Estimates, from a fitted model

Table. ML-estimated highest phonon frequency [wavenumbers].
Li2CuS3O8 = 1200
BSnH₉C₂ = 3200
N1 P1 Se1 = 1100
cubic InSb₀.₀₈As₀.₉₂ (F4̄3m) = 220
SiSe (silicon monoselenide) = 490
Er2Tm0.04Sb0.96O2 = 520
Li2 Nb2 Ni1 O13 W2 = 950
P21/c KP2 = 550